Estimates only: a machine-learned model predicted what each named method would give, and no value below is a calculation or measurement. Some random noise has been added.

The estimated r2SCAN functional places the interface segregation energy (lowest-energy interface site minus semiconductor bulk site) for the C interstitial sitting between the Yb film and the Si(110) surface (remark: an idealized interface) at -2.22 eV.
Question: For a complex of the Se_Si substitutional defect and an interstitial H atom at nearest-neighbour separation in Si (Fd-3m), what is the binding energy (separated minus paired, all defects neutral) in estimated HSE06? Answer: 1.1 eV.
Estimated r2SCAN interfacial segregation energy (energy at the preferred interface site, taking the semiconductor interior as zero) for the Zn interstitial at the interface of Ti3Rh5 on SiGe(001) (remark: an idealized interface): -2.8 eV.
Density functional theory with estimated r2SCAN+rVV10 puts the relaxed work of separation (cost per unit area of detaching the film, with the impurity on the more favourable face) for Cr(110) on TaN(10-10) (tungsten carbide structure) with 1.1e15 O atoms per square centimetre trapped beneath the film (remark: this method has passed no lab check, and failed one on pairs that react) at 0.7 J/m2.
The estimated r2SCAN data give the film-substrate work of separation (including relaxation, with the impurity remaining on the surface where it is more stable) for the Pt(111)-on-SiO2(001) (α-cristobalite structure) interface carrying C at 5.6 atoms per nm² (remark: not checked against measurements) as 1.7 J/m2.
The estimated r2SCAN relaxed separation work for a layer of Au(111) on a substrate of Ti-ended TiB2(0001) (aluminium diboride structure) with a sheet density of 1.4e15 Zr atoms per cm² sandwiched between them (remark: not checked against measurements) is 4.1 J/m².
If estimated r2SCAN is used for Co at an interstitial site at the YH2/Si(001) interface (remark: an idealized interface), the resulting best-site segregation energy is about -2.0 eV.
For the Zr-on-Ga substitution as a nearest neighbour of S substituting for O in Ga2O3, estimated HSE06 gives the neutral-pair binding energy as -0.80 eV.
Modelling the Ag(111)/ζ-Fe2N-type W2C(101) interface with 2.4e14 atoms/cm² of O (remark: this method has passed no lab check, and failed one on pairs that react) with estimated r2SCAN+rVV10, one finds that the relaxed film-substrate work of separation is 1.6 J/m2.
With the estimated HSE06 functional, the pairing energy (isolated neutral defects minus neutral pair, positive if bound) for a defect pair in polar orthorhombic HfO2 with a single B atom replacing Hf next to one Pd atom in place of a host Hf atom works out to 1.0 eV.
For a single Zn atom replacing Si at the buried interface of PdTe2-covered SiGe(110) (remark: an idealized interface), the bulk-to-interface transfer energy (dopant energy at the best interface site minus that in the semiconductor) expected from estimated r2SCAN is about -1.00 eV.
When a defect pair in SiGe with Sc on the Ge sublattice next to the Pd-on-Si substitution is treated with estimated HSE06, the binding energy (energy released when two neutral defects form a neutral pair) is 2.3 eV.
Evaluating the dopant segregation energy (best interface site relative to the semiconductor interior, negative if the interface is preferred) for a single H interstitial at the junction of VGe2 (CrSi2 type) and SiGe(110) (remark: an idealized interface) with estimated r2SCAN gives -1.27 eV.
The interstitial-to-cluster binding energy for an extra Co atom between lattice sites attached to a vacancy with one P on neighbouring lattice sites in germanium (remark: all defects neutral), according to estimated HSE06, is about 4.11 eV.
